Machine-learning estimates, not calculations

## TaO2(110) on Sb2Te3(0001)
estimated r2SCAN+rVV10 results
remark: this method failed a lab check: work of separation
work of separation per unit area: 0.6 J/m^2

## YP(100) on TiN(100)
estimated r2SCAN+rVV10 results
work of separation per unit area: 0.98 J/m^2

## Ce(001) on top of rock salt-structured TiN(110)
estimated r2SCAN+rVV10 results
remark: this method has passed no lab check, and failed one on pairs that react
interface separation energy: 3.43 J/m^2

## Zn(0001) on ZrTe5(021)
estimated r2SCAN+rVV10 results
work of separation per unit area: 0.46 J/m^2

## Pt3Ge2(001) on hexagonal Co(10-10)
estimated r2SCAN+rVV10 results
work of separation per unit area: 2.78 J/m^2

## Mg(10-11) on RuAl2(001)
estimated r2SCAN+rVV10 results
remark: this method failed a lab check: work of separation
work of separation per unit area: 2.1 J/m^2

## W5Si3(110) on NbAs2(001)
estimated r2SCAN+rVV10 results
work of separation per unit area: 3.7 J/m^2

## Sm(0001) on MgF2(100)
estimated r2SCAN+rVV10 results
remark: this method failed a lab check: work of separation
work of separation per unit area: 0.73 J/m^2

## VN(100) on PtAs2(110)
estimated r2SCAN+rVV10 results
remark: this method failed a lab check: work of separation
work of separation per unit area: 1.33 J/m^2

## CuTe(001) on hexagonal NbN(10-11)
estimated r2SCAN+rVV10 results
work of separation per unit area: 2.05 J/m^2

## ThOS(001) on YNiSb(100)
estimated r2SCAN+rVV10 results
work of separation per unit area: 1.31 J/m^2

## Ce(111) on top of N-ended TaN(11−21) (ε-TaN type)
estimated r2SCAN+rVV10 results
remark: this method has passed no lab check, and failed one on pairs that react
interface separation energy: 3.68 J/m^2